According to ML-DFT (r2SCAN), orthorhombic As3GeHf4 in #65 has a room-temperature resistivity of 23.6 uOhm cm. At the ML-r²SCAN with HSE06 band edges level, the point defect N_B in beta-silicon triboride (remark: further charges may be stable) shows a (+1/0) defect level above the top of the valence band of 1.28 eV. At the ML-DFT (r2SCAN) level, orthorhombic Ca-Zn-In-Pt compound Ca3Zn5In7Pt in #24 shows a bulk elastic modulus of 59 GPa. At the ML-r²SCAN+rVV10 level, the (210) facet of cubic AsCsS2 in #227 shows a surface energy σ of 0.24 J/m2. According to an ML model of a dielectric-dependent hybrid + spin-orbit coupling, β-Al0.25In0.5Ga1.25O3/β-In0.25Ga1.75O3 on β-Ga2O3(001) (remark: this method failed a lab check) has a band offset VBM(β-Al0.25In0.5Ga1.25O3) − VBM(β-In0.25Ga1.75O3) of 0.17 eV. At the ML-DFT (r2SCAN) level, LaNiGeSi in Cmcm shows an estimated band gap of 0.00 eV. According to ML-RPBE, the (121) surface of CrAu4 in I4/m has a DFT (RPBE) adsorption energy for H* of 0.30 eV. At the ML-DFT (r2SCAN) level, crystalline HfMoC2/HfSiO4 (remark: a learned potential made the glass; this method failed a lab check) shows an effective metal work function of 4.36 eV. According to ML-DFT (r2SCAN), monoclinic potassium lithium chromium oxide KLiCrO4 in #14 has a clamped-ion dielectric permittivity ε(∞) of 2.70. At the ML-r²SCAN+rVV10 level, the Pd5SbI2 bilayer (remark: this method failed a lab check) shows a work of separation W_sep of 0.409 J/m2. At the ML-r²SCAN+rVV10 with HSE06 band edges level, the point defect N_Se in monoclinic CdCu2Se3SnTe in #8 (remark: further charges may be stable) shows a (0/-1) defect level above the top of the valence band of 0.02 eV. At the ML-r²SCAN+rVV10 level, amorphous La81Sn10Hf9 oxide (remark: a learned potential made the glass) shows a density of 6.55 g cm⁻³.